* TlF3 [No. 2]: ML-r²SCAN+U+rVV10 and HSE06 high-frequency relative permittivity 2.97
* BeIn2Cu6S9 [No. 43]: ML-r²SCAN+D4 compression modulus 84 GPa
* InAs–In0.9375Ga0.0625As0.75P0.25 heterointerface, coherently strained to (001)-oriented Al0.9375Ga0.0625Sb: ML-HSE06 with spin–orbit coupling (remark: this method failed a lab check) valence band lineup (first layer measured from the second layer) 0.02 eV
* Sr5P8 [C2/m]: ML-HSEsol static relative permittivity 15.4